About these data: all values are estimated by a machine-learned model of the named method and are neither calculated nor measured. Some random noise has been added.

According to ML-hybrid DFT (HSE06), the pair binding energy (positive if bound) for neutral pair from neutral constituents for a vacancy of Zr next to Ge on Zr's site in HfZrO4 (Pc, an ordered alloy) equals about 0.1 eV.
Within ML-hybrid DFT (HSE06), the binding energy (neutral defects, positive if bound) for the Hf–P complex (Hf$_{Si}$–P$_{Si}$) in Si-I comes to about 1.08 eV.
The work of separation (relaxed, with the impurity staying on whichever surface gives the lower energy) obtained with ML-r2SCAN+rVV10 for Ta(110) on β-gallia-structured Al₂O₃(100) with S at an areal density of 12.3 nm^-2 between them (remark: this method failed a lab check: a work of adhesion's change between two substrates) is 0.2 J/m2.
Our ML-hybrid DFT (HSE06) estimate of the binding energy (positive if they attract) (between neutral defects) for H substituting for O next to Sn substituting for Cu in cuprite (cuprous oxide) is 1.2 eV.
Turning to the C(i)-Ru(i) complex in rhombohedral perovskite LAO, the ML-hybrid DFT (HSE06) complex binding energy (neutral pair from neutral constituents, energy cost of separating the pair) amounts to 4.26 eV.
For the bulk-to-interface segregation energy for the CaSi/Si(110) heterointerface hosting the Au_i defect (remark: an idealized interface), the ML-DFT (r2SCAN) value is -1.33 eV.
For reference, the ML-r2SCAN+rVV10 impurity-modified work of separation for the Ag(001)-on-VC(001) interface carrying a sheet density of 1.2e15 N atoms per cm² (remark: this method has passed no lab check, and failed one on pairs that react) is 0.44 J/m2.
[ML-DFT (r2SCAN)] The segregation energy per dopant atom for the C_i defect at the interface that Si(100) forms with TiAl₃ (remark: an idealized interface) is about -1.9 eV.
For interstitial Ag at the interface of V₅Si₃ on SiGe(100) (remark: an idealized interface), the ML-DFT (r2SCAN) segregation energy (negative when the best interface site is more stable than a site inside the semiconductor) is -2.0 eV.
This section concerns the N–P complex (NGe–PGe) in zinc-blende Si0.5Ge0.5 (ordered alloy), whose binding energy (neutral defects, isolated defects minus complex) in ML-hybrid DFT (HSE06) is 1.0 eV.
The ML-hybrid DFT (HSE06) functional places the incremental interstitial binding energy for the defect in diamond cubic Si made by adding a single C interstitial to a complex of one vacancy and four Sb on adjoining lattice sites (remark: all defects neutral) at 1.2 eV.
For the complex formed when the Na interstitial joins the AlV cluster in diamond cubic silicon, the capture energy (drop in energy on adding one neutral interstitial to the neutral cluster) expected from ML-hybrid DFT (HSE06) is about 1.6 eV.
For a vacancy of N next to Ni on N's site in Si2N2O (Cmc21), the ML-hybrid DFT (HSE06) association energy for neutral pair from neutral constituents (isolated defects minus complex) is 1.8 eV.
In the case of C substituting for Ge adjacent to Cd substituting for Ge in α-quartz GeO2 (P3121), the binding energy (positive if they attract) (between neutral defects) from ML-hybrid DFT (HSE06) is 1.1 eV.
Applied to the Bi–Zr complex (Bi_Ge–Zr_i) in zinc-blende SiGe (an ordered alloy), ML-hybrid DFT (HSE06) gives the binding energy (positive if they attract) (between neutral defects) as 0.4 eV.
